# Learned estimates of DFT results (not first-principles results)

When Ba4Mo3S12(TeS3) (space group P1) is calculated with ML-HSE06, the predicted bandgap energy is 2.04 eV.
When SrCdF4 (space group C2/c) is calculated with ML-HSE06, the predicted bandgap energy is 6.31 eV.
When C13H14O5 (space group P21) is calculated with ML-GW (G0W0 from r2SCAN), the predicted bandgap energy is 6.17 eV.
When Ba3SrB12O22 (space group R-3m) is calculated with ML-HSE06, the predicted bandgap energy is 6.89 eV.
When Al(AsF6)F2 (space group P21/m) is calculated with ML-HSE06, the predicted bandgap energy is 7.14 eV.
When NaSrRhWO6 (space group F-43m) is calculated with ML-HSE06, the predicted bandgap energy is 2.50 eV.
When SrGaAlSe4 (space group P4/nbm) is calculated with ML-HSE06, the predicted bandgap energy is 2.88 eV.
We ran an ML model of an optimally tuned hybrid with spin-orbit coupling on SrInGe2H5 (space group P3) and found that its predicted bandgap energy is 1.76 eV.
We ran ML-DD-RSH-CAM with spin-orbit coupling on ZnBeS2 (space group F-43m) and found that its predicted bandgap energy is 4.56 eV.
We ran ML-HSE06 on Be3CrPN3 (space group Pmc21) and found that its predicted bandgap energy is 1.16 eV.
We ran ML-G0W0 with spin-orbit coupling on Rb2Hg2O3 (space group P21/m) and found that its predicted bandgap energy is 3.62 eV.
We ran ML-HSE06 on Cs3K(SeO3)2 (space group P-3m1) and found that its predicted bandgap energy is 5.53 eV.